ML-DFT (r2SCAN) predicts that NiP₃ deposited on diamond(111) has an interfacial energy σ of 3.17 J m-2.

ML-HSE06 with spin–orbit coupling predicts that the Ga₀.₄₃₇₅Al₀.₅₆₂₅Sb/Al₀.₈₁₂₅Ga₀.₁₈₇₅As₀.₁₂₅Sb₀.₈₇₅ heterojunction (substrate: InP(001)) (remark: this method failed a lab check) has a conduction band step from Al₀.₅₆₂₅Ga₀.₄₃₇₅Sb to Al₀.₈₁₂₅Ga₀.₁₈₇₅As₀.₁₂₅Sb₀.₈₇₅ of -0.02 eV.

ML-DFT (r2SCAN) gives the (107) surface of In₂Ti₅Hf (I4/mmm) a γ_surf of 1.74 J m-2.

ML-r2SCAN with HSE06 band edges predicts that K on Sr's site in Mg5SrO6 (C2/m) (in the growth that favours it most) (remark: further charges may be stable) has a formation energy with the Fermi level at midgap of -0.74 eV.

ML-r2SCAN+rVV10 predicts that K(110) on V-ended V2AlC(0001) (211 MAX structure) (remark: this method failed a lab check) has a W_sep of 1.15 J m-2.

ML-r2SCAN+rVV10 predicts that the (10-10) surface of BaGe₂Te₃ (P-3m1) (from the bulk band edges) has an ionization energy of 4.17 eV.

ML-HSE06 with spin-orbit coupling where it matters, averaged at 300 K, over all directions predicts that Sr5Be6Ge7P11N3 (P1) has a direction-averaged hole mass from HSE06 of 0.45 m₀.

ML-r2SCAN+rVV10 predicts that the (01-12) surface of Na (R-3m) has a γ_surf of 0.26 J m-2.